Crystal; Theory; Remark; Electron barrier [eV]
Zr2Pd contact to AlN (000-1); ML-r²SCAN with HSE06 band edges; this method failed a lab check; 1.34
AuGa2 contact to CdZnTe2 (110); ML-r²SCAN with HSE06 band edges; this method failed a lab check; 0.65
Co contact to Ga2AsSb (001); ML-r²SCAN with HSE06 band edges; this method failed a lab check; 0.18
Y5Si3 contact to Ge (110); ML-r²SCAN with HSE06 band edges; this method failed a lab check; 0.52
Co contact to 6H-SiC (0001); ML-r²SCAN with HSE06 band edges; this method failed a lab check; 1.36
HfSi2 contact to GaAs (110); ML-r²SCAN with HSE06 band edges; this method failed a lab check; 0.61
TaB contact to Si (100); ML-r²SCAN with HSE06 band edges; this method failed a lab check; 0.48
OsB2 contact to 4H-SiC (0001); ML-r²SCAN with HSE06 band edges; this method failed a lab check; 1.68
Na contact to N-terminated diamond (100); ML-r²SCAN with HSE06 band edges; this method failed a lab check; 3.14
Sn contact to AlGaN2 (0001); ML-r²SCAN with HSE06 band edges; this method failed a lab check; 1.62
AuSn on Ge(110); ML-r²SCAN with HSE06 band edges; this method failed a lab check; 0.68
Ti3AlC2 contact to GaP (110); ML-r²SCAN with HSE06 band edges; this method failed a lab check; 0.96
VP contact to Si (100), with Au segregated at the interface; ML-r²SCAN with HSE06 band edges; this method failed a lab check; 0.64
Ti5Ge3 contact to AlGaN2 (0001); ML-r²SCAN with HSE06 band edges; this method failed a lab check; 0.85
NbB2 on AlP(001); ML-r²SCAN with HSE06 band edges; this method failed a lab check; 0.58
Y5Ge3 on β-Ga2O3(100); ML-r²SCAN with HSE06 band edges; this method failed a lab check; 0.06